Surrogate-model predictions

* BAs [F-43m], Au migration by the interstitial mechanism, zinc-blende, charge +1: surrogate r²SCAN migration barrier 1.16 eV
* ZnO (zinc monoxide), Te<sub>i</sub> diffusion, q = +6: surrogate r²SCAN migration barrier 2.39 eV
* bixbyite scandium(III) oxide, cadmium–vacancy pair moving on the scandium sublattice, q = -4: estimated HSE06 migration barrier 2.39 eV
* rutile germanium oxide, Fe<sub>i</sub> diffusion, q = 0: ML-HSE06 migration barrier 0.36 eV
* fluorite-type calcium difluoride, nickel–vacancy pair moving on the calcium sublattice, q = 0: ML-r²SCAN migration barrier 2.21 eV
* 4H-carborundum, As<sub>i</sub> diffusion, q = +1: surrogate HSE06 migration barrier 2.55 eV
* Ge (germanium), Mn<sub>i</sub> diffusion, q = +1: ML-estimated r²SCAN migration barrier 0.31 eV
* θ-aluminium oxide, antimony–vacancy pair moving on the aluminum sublattice, q = -1: estimated r²SCAN migration barrier 3.09 eV
* MgO [Fm-3m], Ti migration by the interstitial mechanism, rock-salt, charge +1: ML-predicted HSE06 migration barrier 1.32 eV
* monoclinic zirconium oxide, boron–vacancy pair moving on the zirconium sublattice, q = -5: estimated r²SCAN migration barrier 2.23 eV
* β-gallia, He<sub>i</sub> diffusion, q = 0: estimated r²SCAN migration barrier 0.52 eV
* InP [F-43m], Mo migration by the interstitial mechanism, zinc-blende, charge +2: surrogate HSE06 migration barrier 1.26 eV
* zinc-blende ZnS, Pd<sub>i</sub> diffusion, q = +2: estimated r²SCAN migration barrier 0.72 eV
* Si (elemental silicon), Re<sub>i</sub> diffusion, q = 0: ML-estimated HSE06 migration barrier 1.62 eV
* orthorhombic yttrium(III) fluoride, Sb<sub>i</sub> diffusion, q = +5: ML-estimated HSE06 migration barrier 2.36 eV
* rutile tin(IV) oxide, Br<sub>i</sub> diffusion, q = +1: estimated HSE06 migration barrier 0.52 eV